A fitted model's guesses for possibly hypothetical materials (not calculations):

- BaSn2O3 (Pnna), (010) surface: ML-r²SCAN ionization potential 4.5 eV
- CsTh₂Sb₃ (111) (P2/m): ML-r²SCAN ionization potential 3.8 eV
- Ra4CuAsSe3 (P-3m1), (10-10) surface: ML-r²SCAN ionization potential 2.9 eV
- GaSi₈As (112̄0) (R3m): ML-r²SCAN ionization potential 5.1 eV
- Cu₃P₂O₈ (1̄12) (P1̄): ML-r2SCAN+U+rVV10 ionization potential 7.3 eV
- CoHfF₆ (010) (P2/c): ML-r2SCAN+U ionization potential 7.5 eV
- Na₃OsO₄ (311) (P4̄3m): ML-r²SCAN ionization potential 3.0 eV
- Sr₂Mg₃S₅ (010) (Pmn2₁): ML-r²SCAN ionization potential 5.5 eV
- RbNb₃Mo₂O₁₄ (0001) (P3̄m1): ML-r²SCAN ionization potential 6.7 eV
- ZrTe₂O₈ (101̄) (P2): ML-r²SCAN ionization potential 7.6 eV
- Te₁₅SeO₄₈ (101̄0) (R3̄): ML-r²SCAN ionization potential 7.5 eV
- Li₂BaGeS₄ (100) (I4̄2m): ML-r²SCAN ionization potential 6.5 eV
- Rb5Te3 (I4/m), (121) surface: ML-r²SCAN ionization potential 3.0 eV
- AgBeGaSe₃ (100) (P2₁): ML-r2SCAN+rVV10 ionization potential 6.0 eV
- NaNbO₂F₂ (010) (Pbcm): ML-r²SCAN ionization potential 6.6 eV
- Bi8Te6Se3S3 (Cm), (010) surface: ML-r2SCAN+rVV10 ionization potential 5.2 eV